Estimated by a model fitted to DFT

[ML-r2SCAN+rVV10] P63/mmc TaS2(0001) on P-62m Pd2Si(10-10): ideal work of separation (W_sep) = 1.3 J/m²
[ML-r2SCAN+rVV10] P6/mmm ThIr5(10-10) on I-42d AgAlSe2(110) (remark: this method failed a lab check: work of separation): ideal work of separation (W_sep) = 2.5 J/m²
[ML-r2SCAN+rVV10] molybdenum disilicide (001) (molybdenum disilicide structure)–ruthenium aluminide (110) interface (remark: this method has passed no lab check, and failed one on pairs that react): separation work = 4.2 J/m²
[ML-r2SCAN+rVV10] Pa-3 MgTe2(110) on Pnma ScAlO3(100): ideal work of separation (W_sep) = 1.2 J/m²
[ML-r2SCAN+rVV10] Sr(111) on TaN-ended Ta2N(10−11) (ε-Fe2N structure) (remark: this method has passed no lab check, and failed one on pairs that react): separation work = 1.7 J/m²
[ML-r2SCAN+rVV10] Pm-3m LaZn(110) on Fd-3m LuRh2(100): ideal work of separation (W_sep) = 3.3 J/m²
[ML-r2SCAN+rVV10] tetragonal lanthanum fluorosulfide (101) on an orthorhombic Sr3Sn2O7(100) substrate: ideal work of separation (W_sep) = 0.8 J/m²
[ML-r2SCAN+rVV10] cubic sodium(100) on a trigonal tantalum hemicarbide (01-11) substrate: ideal work of separation (W_sep) = 1.1 J/m²